Approximate values from a learned model for materials that may not exist (not calculations).

formula & symmetry & system & theory & result \\
\hline
orthorhombic BeCd₂HgTe₄ & Cmc2₁, No. 36 & - & ML-r2SCAN+rVV10 & enthalpy of formation -0.40 eV/atom \\
Zn2CoTeO6 & C2/c & (11-1) surface & ML-r2SCAN & specific surface energy 0.98 J m⁻² \\